README: all listed values are machine-learned estimates of what the stated method would give and should not be cited as calculations or measurements. Some random noise has been added.

Evaluating the binding energy (positive if bound) for neutral pair from neutral constituents for Bi replacing Ti paired with a H interstitial defect (Bi_Ti–H_i) in rutile titanium dioxide (P42/mnm) with ML-DFT-HSE06 gives about 0.78 eV.
With ML-DFT-HSE06, the binding energy Eb for neutral pair from neutral constituents (positive means attraction) for As replacing S paired with Au in an interstitial position in tungstenite (tungsten disulfide) (P63/mmc, hexagonal) is 0.50 eV.
ML-DFT-HSE06 binding energy of the complex (positive means attraction) for neutral pair from neutral constituents for Co on Cd's site next to Sb on Te's site in zinc-blende CdTe (F-43m): 1.7 eV.
If ML-DFT-HSE06 is used for a defect pair of indium at the zirconium position and the zirconium vacancy in ZrHfO₄ (Pc, monoclinic, ordered alloy structure), the resulting binding energy Eb for neutral pair from neutral constituents (isolated defects minus complex) is about 0.05 eV.
For Te on the O site adjacent to an interstitial Sc atom (Te_O–Sc_i) in bromellite (BeO), the binding energy (positive if they attract) (between neutral defects) expected from ML-DFT-HSE06 is 0.0 eV.
Question: For a vacancy of B next to interstitial Mo in cubic BAs (F-43m), what is the binding energy (positive if they attract) (between neutral defects) in ML-DFT-HSE06? Answer: about 3.47 eV.
The pair binding energy (neutral defects, isolated defects minus complex) obtained with ML-DFT-HSE06 for the Hᵢ–Li(Si) pair in zinc-blende carborundum is 3.3 eV.
With ML-DFT-HSE06, the binding energy (> 0 is attractive) for neutral defects for a C–Se defect pair (C_P–Se_P) in zinc-blende gallium phosphide is 2.4 eV.
